Machine-learning estimates for known or invented materials (not simulated directly):

Calculations on RbAgMnCl4 (P1) with ML-r²SCAN+U+rVV10 yield a CBM effective mass of 0.49 m₀.
Calculations on Sc₂BN (010) (Cmcm) with ML-RPBE yield a carbon adsorption energy calculated with the RPBE functional of 1.85 eV.
Calculations on a-Ta-Si-Al-O-N (cation ratio Ta:Si:Al = 59:22:19, N/(N+O) = 0.4) with ML-DFT-r2SCAN (remark: a learned potential made the glass) yield an energy of formation per atom of -2.12 eV per atom.
Calculations on a-Hf₀.₇P₀.₃O₁.₃₁N₀.₅₆ on a 1L molybdenum disulfide substrate with ML-r²SCAN with hybrid band edges (remark: a learned potential made the glass; this method failed a lab check) yield a conduction band step from MoS₂ to Hf₀.₇P₀.₃O₁.₃₁N₀.₅₆ of 2.02 eV.